Predictions of a model fitted to DFT for real and hypothetical materials (not calculations)

At the ML-r2SCAN+rVV10 level, Sr8Nb6ZnSnO26 in P4/nmm shows a cohesive energy of 6.3 eV/atom. At the ML-r²SCAN level, Zr9PdSb7 in P-6 shows an interband ε2 (3 eV) of 13. At the ML-r²SCAN level, TlB2N6 in P6/mmm shows a Young's modulus of 85 GPa. According to ML-r²SCAN, Sc3MnAlS7 in P63 has a vibrational free energy (200 K) of 27 meV/atom. According to ML-r2SCAN+rVV10 with HSE06 band edges, Fm-3m NdSe(100) on Immm CsO(011) (remark: this method failed a lab check; 4f levels left out) has a hole barrier of 0.8 eV. At the ML-r²SCAN level, K2LiGaMo3O12 in P21 shows an estimated least direct gap of 4.3 eV. At the ML-r²SCAN level, Ba2Fe4Ge3As in Pm shows a largest spin moment within a sphere of 2.9 μB. According to ML-r²SCAN, Lu2ScGaO6 in P21/c has a formation energy with spin-orbit coupling of -3.4 eV/atom. At the ML-r²SCAN level, Y6Cu2In in Immm shows a mean sound speed of 2.5 km/s. According to ML-r²SCAN, Ca4Nb2GaCu4Rh9 in P4/mmm has a wavelength (dip in reflectance) of 522 nm. According to ML-r²SCAN, Y2Cu3Ni in Imm2 has a least unscreened plasma energy over polarisations of 3.9 eV. According to ML-r²SCAN, CrMnPd6 in P-6m2 has a largest spin moment within a sphere of 4.1 μB. According to ML-r²SCAN, Pb16Ti15GeO48 in I4/mmm has a zero point energy of 58 meV/atom. According to ML-r²SCAN, Ga2RuBa2 in C2/m has a lowest plasma frequency of 1.7 eV. At the ML-r2SCAN+rVV10 shifted to the HSE06 gap level, C12H19N3O2 in P-1 shows a Abbe number of 40. According to ML-r2SCAN+U and HSE06, Lu2Zr2O7 in P1 has a highest polar longitudinal frequency of 768 cm-1.